Estimates, from a fitted model

For each compound: ML-estimated ionisation energy [electronvolts]; ML-estimated bandgap [electron volts]; ML-estimated heat of formation [eV/atom]; ML-estimated coefficient of thermal conductivity [W/(m K)]; ML-estimated mean atomic volume [Å³/atom]
InNa₅CsSb₃ is 3.00 0.76 -0.51 0.74 31.8
RuS₁.₈₂₄O₀.₀₉₆ is 5.53 1.37 -0.70 14 14.59
Ba3Al2As3P is 3.52 1.33 -1.13 1.1 29.1
B0.75Ga0.25 is 5.33 1.56 0.03 33 9.65
Sn₂SeS is 4.91 0.96 -0.49 1.2 25.4
PbBSN is 5.59 2.46 -0.51 2.7 17.81
Co₀.₅₁Sn₁.₄₉N₂ is 4.82 1.00 0.00 11 13.64
Si0.99Ge0.01 is 5.28 1.11 -0.07 64 20.1
SnSr₃GeO₇ is 5.85 4.17 -2.72 2.0 13.85
CaSr₂As₂ is 3.48 1.70 -1.28 1.9 31.0
In₀.₀₈Al₀.₉₂As is 5.87 2.23 -0.56 20 23.0
Cd₂CaCl₆ is 8.95 5.97 -1.80 1.4 25.9
Zn1.4Sn0.6N2 is 5.67 1.42 -0.13 23 12.57
CdAs3H4C3ClO is 6.42 2.78 -0.14 1.2 15.80
SnAs₂H₅Cl₃O is 6.95 3.53 -0.61 0.9 18.03
GaRb₃As₂ is 2.58 1.10 -0.57 1.0 35.9